# Surrogate-model predictions for possibly hypothetical materials (not calculations)

With ML-RPBE, we obtain for the (010) face of LaAg3B (Pc) a RPBE ΔE_ads(*N) of -0.79 eV.

Calculations on the (0001) face of CuGa5 (P-62m) with an ML model of the study of adsorption in HSE06 (starting from r2SCAN's structures) yield a HSE06 adsorption energy of CO of -0.21 eV.

Calculations on the (0001) surface of BiPdTe (P3m1) with ML-r2SCAN meta-GGA yield a F adsorption energy (r2SCAN) of 0.25 eV.

Calculations on the (110) face of AlAs (F-43m) with an ML model of the study of adsorption in HSE06+D4 (starting from r2SCAN's structures) yield an energy change on sulfur adsorption using the HSE06 hybrid functional with Grimme's D4 dispersion of -0.19 eV.

Calculations on the (001) face of In2Pt2Ag (Immm) with ML-r2SCAN meta-GGA yield a S adsorption energy (r2SCAN) of -0.65 eV.

With ML-RPBE, we obtain for the (110) face of V2W15In2 (P4/mmm) a *CO adsorption energy ΔE from RPBE of -2.07 eV.

With an ML model of the study of adsorption in HSE06+D4 (starting from r2SCAN's structures), we obtain for the (110) face of Ba4Ag (Pm-3m) an energy change on hydrogen adsorption using the HSE06 hybrid functional with Grimme's D4 dispersion of -0.74 eV.

Calculations on the (001) surface of NiPd7 (Pmma) with ML-r2SCAN meta-GGA yield a ΔE_H2O* (r2SCAN) of -0.50 eV.

With ML-RPBE, we obtain for the (100) face of RhPtIn3 (Pm-3m) a RPBE ΔE_ads(*H) of -0.20 eV.

Calculations on the (010) face of Mn3Pd7 (C2/m) with an ML model of the study of adsorption in HSE06 (starting from r2SCAN's structures) yield an E_ad of S using HSE06 of -1.73 eV.

With ML-RPBE, we obtain for the (0001) surface of Ni2Mg2Ge (P-3m1) a RPBE ΔE_ads(*C) of 2.95 eV.

With ML-RPBE, we obtain for the (110) surface of LiSb (Pm-3m) a RPBE ΔE_ads(*H) of 0.22 eV.

With ML-RPBE, we obtain for the (0001) face of TiRu7 (P-6m2) a RPBE ΔE_ads(*H) of -0.60 eV.

Calculations on the (001) surface of Mg13Ba4VSi18 (P4/nmm) with ML-BEEF-vdW, on RPBE's structures yield an adsorption energy ΔE_H calculated with the BEEF-vdW functional of -0.13 eV.

Calculations on the (11-20) face of K3ReTeO8 (R3m) with an ML model of the study of adsorption in HSE06 (starting from r2SCAN's structures) yield a HSE06 adsorption energy of OH of 1.75 eV.

With ML-RPBE, we obtain for the (010) surface of SrHfSnS5 (Pbam) a RPBE ΔE_ads(*C) of 4.26 eV.